Rough figures, taken from calculations and perturbed at random

We ran approximate r2SCAN on Y migration by the vacancy mechanism in HfO2 (P21/c) (monoclinic, on Hf's site, paired with a vacancy of Hf, charge -5) (remark: The guest and the vacancy have formal charges of one sign, so they may repel, and be kept together only by the definition) and found that its migration energy (along [0 0 1]) is 3.01 eV.